Values estimated by a neural network for possibly hypothetical materials

NiAsSe<sub>3</sub> (C2/m, No. 12) by ML-r2SCAN+rVV10 => hole effective mass 1.17 m₀
ReCO<sub>4</sub>N<sub>3</sub>H<sub>6</sub> (R-3m, No. 166) by ML-r2SCAN+rVV10 => hole effective mass 6.0 m₀
Ca2PbThO6 (R-3) by ML-DFT-r2SCAN => hole effective mass 2.02 m₀
SrSiF<sub>6</sub> (R-3, No. 148) by ML-DFT-r2SCAN => hole effective mass 13.9 m₀